Estimates, from a fitted model

# ML-estimated highest phonon frequency [cm^-1]; ML-estimated formation enthalpy [eV/atom]
Ir2LuO8V, 846 -1.94
P21/c NiH8Br2O4, 3308 -0.97
HoNiS3, 359 -1.36
Cs2SeBr6, 220 -1.08
Si0.98Al0.02O1.984H0.019, 1247 -3.11
Cl4NiRb2, 337 -1.74
BBeGa, 716 -0.07
Pnna As3Mg2, 317 -0.46
K6O11Zn8, 625 -1.70
BBrY, 789 -1.37
P42/mmc CsRuSb2, 258 -0.33
BaCe2Ge4O12, 882 -2.69
AlMnO5Sr2, 794 -2.98
C6La12Pt17, 484 -0.86
Pm-3m Rh3S0.9408Na0.0392O0.05, 406 -0.22
NOSb, 936 -0.48
H6HfMn, 1872 -0.22
AgC2La, 1498 -0.09
NbSiP, 443 -0.79
GaNb5Si3, 460 -0.64
F6GaNa3, 577 -3.06
CuO5Sm2Sr, 653 -3.01
Sr2NaI0.97Re0.03O6, 731 -2.08
Fm-3m Pb0.68Cd0.32Te, 90.3 -0.38